Neural-network predictions for known or invented materials (not calculations)

Calculations on the (100) surface plane of NiTi (space group I4̄3d) with ML-r2SCAN yield a work function of 4.02 eV. With ML-r2SCAN, we obtain for Ga₂MnSe₄ (space group I4̄) (T/K = 300) a κL (isotopically pure) of 6.6 W m⁻¹ K⁻¹. Calculations on Au3Ta on amorphous HfO2 with 7 O/nm² between them with ML-r2SCAN (remark: a learned potential made the glass) yield a work of separation with slabs frozen at the interface geometry of 3.42 J/m^2. Calculations on ZrCr₂ZnSe₆ (space group Imma) with ML-r²SCAN+rVV10 yield an E_f of -1.03 eV atom⁻¹. With ML-r2SCAN, we obtain for the (101) surface plane of TiMo₂N (space group Immm) a γ_surf of 2.70 J/m^2. Calculations on MoCoZn amorphous alloy (atomic ratio Mo:Co:Zn = 44:33:23) with ML-r2SCAN (remark: a learned potential made the glass) yield an energy of formation from the elements of 0.24 eV atom⁻¹. Calculations on tetragonal CdGeAs₂(100) on top of hexagonal BaNiO₃(101̄0) with ML-r²SCAN+rVV10 with HSE06 band edges yield a hole barrier from CdGeAs₂ into BaNiO₃ of 2.31 eV. Calculations on Y2Cr5Ag6Pd8W3 (space group P-6) with ML-r2SCAN yield an estimated bandgap energy of 0.00 eV. With ML-PBEsol, we obtain for Zr3N2 (space group R-3c) an E_f of -1.59 eV atom⁻¹. Calculations on HgAu₇ (space group P6̄m2) with ML-r2SCAN yield an estimated bandgap energy of 0.00 eV. Calculations on a Sb monovacancy in MgSr₃Sb₂O₉ (space group P6₃/mmc) with ML-r²SCAN with HSE06 band edges (remark: further charges may be stable) yield a charge-state transition level (+1/0) referenced to the VBM of 1.38 eV. With ML-r2SCAN, we obtain for Ca10Tm2Sn3O5 (space group P1) a G-modulus of 39.5 GPa. Calculations on BiB₂F₉ (space group Pmna) with ML-HSE06 yield an estimated bandgap energy of 7.68 eV. Calculations on W₂Ca₃O₉ (space group C2/c) with ML-r²SCANh (remark: without LO-TO splitting) yield a highest-frequency Γ mode without LO–TO splitting of 934 cm⁻¹. Calculations on Hf(0001) in contact with LiCl(001) with ML-r²SCAN+rVV10 (remark: this method failed a lab check) yield an ideal work of separation of 0.47 J/m^2. Calculations on Pd₃SrO₄ (space group Pm3̄n) with ML-r2SCAN yield a plasma frequency of 1.02 eV. Calculations on Lu3Ga5O12 (space group Ia-3d) with ML-r2SCAN (remark: without LO-TO splitting) yield a highest-frequency Γ mode without LO–TO splitting of 763 cm⁻¹. Calculations on Cs2Rb3Na2Ag3O10 (space group Pmc21) with ML-r²SCAN+U yield an estimated bandgap energy of 1.18 eV. Calculations on ScHfCu2Al4 (space group Amm2) with ML-r2SCAN yield a plasma frequency of 3.32 eV. With ML-r2SCAN, we obtain for Sr3Ga2O6 (space group Cmce) a hole effective mass mp* of 2.01 m0. With ML-HSE06, we obtain for V₅NiRb₄O₁₅Cl (space group P4) an electronic dielectric constant of 3.19. Calculations on a single iridium impurity atom in beta-W with ML-r2SCAN yield a solution energy relative to the elemental solute of -0.27 eV. Calculations on the (110) surface plane of Ag₄Sr₃Sb₄ (space group Immm) with an ML model of the study of adsorption in HSE06 (starting from r²SCAN's structures) yield a HSE06-calculated oxygen adsorption energy ΔE_O of 0.24 eV. Calculations on Li and Fe on each other's sites in Li2Fe2O3 (space group C2) (charge: 0) with ML-r²SCAN+rVV10 yield a ΔE for site exchange of a nearby atom pair of 0.20 eV.